# Neural-network predictions (not calculations)

We ran ML-r2SCAN+rVV10 on trigonal YTeBr (P3m1, No. 156) (remark: without LO-TO splitting) and found that its top zone-centre optical mode is 190 cm^-1. When monoclinic CuCdMn$_4$Ca$_3$F$_{19}$ (P2, No. 3) is calculated with ML-r2SCAN+U, the bulk modulus B is 77 GPa. We ran ML-r2SCAN+rVV10 with HSE06 band edges on the NiSb$_2$(110)/cubic GaN(110) interface (remark: this method failed a lab check) and found that its E$_c$ − E$_F$ at the interface is 0.94 eV. We ran ML-r2SCAN+U+rVV10 on the (01-1) facet of triclinic Ti$_2$LaSr$_3$O$_8$ (P1, No. 1) and found that its surface formation energy is 1.23 J m-2. When rhombohedral SnZnRb$_2$Br$_6$ (R-3, No. 148) is calculated with ML-r2SCAN+rVV10, the average electron effective mass is 0.39 m_0. When Re2Au3Mn3Pt4 (Amm2) is calculated with ML-r2SCAN, the estimated band-gap energy is 0.00 eV. When the (131) surface of Sc5N6 (C2/m) is calculated with ML-LDA, the work function φ is 4.33 eV. We ran ML-r2SCAN on the (102) facet of monoclinic Bi$_2$NiCdTa$_2$O$_{12}$ (P2$_1$/m, No. 11) and found that its ionisation energy is 6.54 eV. When tetragonal TaTiCrO$_6$ (P-42$_1$m, No. 113) is calculated with ML-r2SCAN+U (remark: without LO-TO splitting), the top zone-centre optical mode is 851 cm^-1. When a-Al$_2$O$_3$-SiO$_2$-HfO$_2$-ZrO$_2$ (molar ratio 37.9:26.2:23.4:12.4) is calculated with ML-r2SCAN+rVV10 (remark: a learned potential made the glass), the ΔE$_{form}$ is -3.29 eV per atom. When NaBiGeS4 (P4/nnc) is calculated with ML-r2SCAN+rVV10, the shear modulus is 15.4 GPa. We ran ML-r2SCAN with HSE06 band edges on Al on Si's site in TiFeRuSi (F-43m) (in the growth that favours it most) (remark: further charges may be stable) and found that its E$_{form}$ (E$_F$ at midgap) is -0.47 eV. We ran ML-r2SCAN on the (21-30) surface of LiTmSn (P63mc) and found that its work function φ is 3.50 eV. When a BaHf$_{0.25}$Ti$_{0.75}$O$_3$/KTaO$_3$ heterostructure on a (001) SrZrO$_3$ substrate is calculated with an ML model of a dielectric-dependent hybrid + SOC (remark: this method failed a lab check), the CBO (second layer relative to the first layer) is 0.17 eV. When hexagonal Hg$_6$Ni$_3$SbO$_6$F$_9$ (P-6m2, No. 187) is calculated with ML-r2SCAN, the shear modulus is 23.7 GPa. We ran ML-HSE06+D3 on orthorhombic Ti$_2$CdO$_5$ (Cmcm, No. 63) and found that its E$_{form}$ is -2.74 eV per atom.